A fitted model's guesses for possibly hypothetical materials (not calculations).

[ML-r2SCAN] rhombohedral MgPt3Si3(0001) slab (R-3, rhombohedral): vacuum work function = 4.26 eV
[ML-r2SCAN+D3] amorphous Si10Sb34Te37Se19 (remark: a learned potential made the glass): formation energy per atom = -0.07 eV per atom
[ML-r2SCAN+rVV10 with HSE06 band edges] TiAl(101) in contact with X1 oxyorthosilicate-type La2SiO5(100): electron injection barrier = 1.84 eV
[ML-HSE06 + SOC] InAsP (P fraction 0.5625)/Zn0.3125Cd0.6875Se0.875Te0.125 interface (substrate: InP(001)) (remark: this method failed a lab check): conduction-band edge of Zn0.3125Cd0.6875Se0.875Te0.125 above that of InAs0.4375P0.5625 = 0.09 eV
[ML-r2SCAN+rVV10 with HSE06 band edges] Nb(110) in contact with wurtzite-type BeO(10−10): electron injection barrier = 4.82 eV
[ML-r2SCAN] Ca3MgO4 (R-3m): effective mass of electrons = 0.72 mₑ
[ML-r2SCAN+rVV10] rhombohedral Sn (R-3m, rhombohedral), isolated Ge solute atom: solution energy relative to the elemental solute = 0.48 eV
[ML-r2SCAN] amorphous SiO2/HfO2 with a dipole layer of Mo oxide (3.6×10¹⁴ cations/cm²) (remark: a learned potential made the glass; this method failed a lab check; the HfO2 is largely crystalline): change in threshold voltage = -0.245 V
[ML-r2SCAN+rVV10 with HSE06 band edges] monoclinic CdZnSbAs (P21/c, monoclinic), arsenic vacancy (remark: further charges may be stable): (1+/0) charge transition level above the VBM = 0.33 eV
[ML-r2SCAN] hexagonal CaSc4Ti2Te3O18 (P63/m, hexagonal): compression modulus = 112 GPa
[ML-r2SCAN+rVV10 with HSE06 band edges] Ni(111)/ML PdS2 contact (remark: this method failed a lab check): electron injection barrier = 0.78 eV
[ML-PBEsol] rhombohedral NiBOsPt6 (R-3m, rhombohedral): compression modulus = 272 GPa